# Properties predicted by machine learning (not calculations)

- GaSb (space group P6₃/mmc), (101̄0) slab: ML-r2SCAN meta-GGA mean in-plane tensile surface stress 0.39 N/m
- CoNbO4 (space group Cmcm), (001) surface: ML-r2SCAN+U mean in-plane tensile surface stress 0.78 N/m
- ZrNi₄Sn (space group F4̄3m), (110) slab: ML-r2SCAN meta-GGA mean in-plane tensile surface stress 2.20 N/m
- Ga₂Ge₂O₇ (space group P1̄), (001) slab: ML-r2SCAN+U mean in-plane tensile surface stress 1.59 N/m
- RbAgO (space group I4/mmm), (101) surface: ML-r2SCAN meta-GGA mean in-plane tensile surface stress 0.37 N/m
- Bi₂Ge₂Se₅ (space group P3̄m1), (0001) slab: ML-r2SCAN+rVV10 mean in-plane tensile surface stress 0.17 N/m
- Ba₃Au₂Sn₇ (space group Cmmm), (331) slab: ML-r2SCAN meta-GGA mean in-plane tensile surface stress 0.53 N/m
- SrMg₄Au (space group Pmma), (001) slab: ML-r2SCAN meta-GGA mean in-plane tensile surface stress 0.38 N/m
- ScMo2Sn2 (space group C2/m), (100) surface: ML-r2SCAN meta-GGA mean in-plane tensile surface stress 1.06 N/m
- OAg (space group Pnma), (101) slab: ML-r2SCAN meta-GGA mean in-plane tensile surface stress 0.64 N/m
- Cu₂BeSnS₄ (space group I4̄2m), (001) slab: ML-r2SCAN meta-GGA mean in-plane tensile surface stress -0.35 N/m
- Rb2RuBr6 (space group Fm-3m), (331) surface: ML-r2SCAN+rVV10 mean in-plane tensile surface stress 0.09 N/m
- AlMgVO₅ (space group P2₁/c), (102̄) slab: ML-r2SCAN meta-GGA mean in-plane tensile surface stress 0.31 N/m
- Ba₂CaPt₃O₆ (space group Fmmm), (010) slab: ML-r2SCAN meta-GGA mean in-plane tensile surface stress -0.07 N/m
- ScRh₃C (space group Pm3̄m), (111) slab: ML-r2SCAN meta-GGA mean in-plane tensile surface stress 2.00 N/m
- BaBPIr₂ (space group P3̄m1), (011̄1) slab: ML-r2SCAN meta-GGA mean in-plane tensile surface stress 0.95 N/m
- MnIn₇Bi₇F₄₄ (space group P1), (011) slab: ML-r2SCAN meta-GGA mean in-plane tensile surface stress 0.25 N/m
- NiSiO₃ (space group C2), (001) slab: ML-r2SCAN+U mean in-plane tensile surface stress 0.21 N/m
- Ba3GeO (space group Pnma), (001) surface: ML-r2SCAN+rVV10 mean in-plane tensile surface stress 0.62 N/m
- CsCo5Se3 (space group Pmma), (001) surface: ML-r2SCAN meta-GGA mean in-plane tensile surface stress 0.20 N/m
- NiCr4Al8 (space group I4/mmm), (110) surface: ML-r2SCAN meta-GGA mean in-plane tensile surface stress 1.55 N/m
- Cs3AcMgCr6Hg4Te15 (space group C2/m), (710) surface: ML-r2SCAN+rVV10 mean in-plane tensile surface stress 0.27 N/m
- La₄Y₂Mn₃O₁₂ (space group P2₁/c), (100) slab: ML-r2SCAN+U mean in-plane tensile surface stress 0.61 N/m
- MgAg₂NiF₆ (space group P2₁/c), (010) slab: ML-r2SCAN+U mean in-plane tensile surface stress 0.70 N/m